# Learned estimates of DFT results for real and hypothetical materials (not first-principles results)

ML-HSE06 run on CaPbTa₂O₈ (calcium lead tantalum oxide) in No. 15 finished: total (electronic + ionic) dielectric constant = 18.8
ML-r2SCAN run on K₂HgGeTe₄ in No. 121 finished: total (electronic + ionic) dielectric constant = 12.8
ML-r2SCAN run on In2VTe4 in P-3m1 finished: total (electronic + ionic) dielectric constant = 11.1
ML-r2SCAN run on MnSc₁₆Ge₁₅O₅₆ in No. 166 finished: total (electronic + ionic) dielectric constant = 18.8
ML-r2SCAN and r2SCAN+rVV10 run on TlErTe₂ (thallium erbium telluride) in No. 166 finished: total (electronic + ionic) dielectric constant = 20.0
ML-r2SCAN run on KZn₁₁InTe₂Se₁₁ in No. 8 finished: total (electronic + ionic) dielectric constant = 10.5
ML-r2SCAN run on Cs₂Na₃LiNb₂O₈ in No. 149 finished: total (electronic + ionic) dielectric constant = 7.6
ML-PBEsol+U run on PbAs₂O₆ in No. 193 finished: total (electronic + ionic) dielectric constant = 18.4
ML-r2SCAN and r2SCAN+rVV10 run on Cs₃InSb₂ (cesium indium antimonide) in No. 72 finished: total (electronic + ionic) dielectric constant = 11.4
ML-r2SCAN run on Lu2Si2O7 in C2/m finished: total (electronic + ionic) dielectric constant = 8.7
ML-r2SCAN run on C₂H₆O₂S in No. 63 finished: total (electronic + ionic) dielectric constant = 3.80
ML-r2SCAN+U+rVV10, with HSE06's ε∞ run on Y₄Al₂V₃O₁₀ (yttrium aluminum vanadium oxide) in No. 5 finished: total (electronic + ionic) dielectric constant = 15.3
ML-r2SCANh run on In₂Pd₂O₇ (indium palladium oxide) in No. 12 finished: total (electronic + ionic) dielectric constant = 11.8
ML-r2SCAN run on KCa3AlSi3O10(OH)2 in P1 finished: total (electronic + ionic) dielectric constant = 7.7
ML-r2SCAN run on CaPO3F in P21/c finished: total (electronic + ionic) dielectric constant = 7.4
ML-r2SCAN run on Al₄VNi₅I₃O₂₄ in No. 72 finished: total (electronic + ionic) dielectric constant = 10.0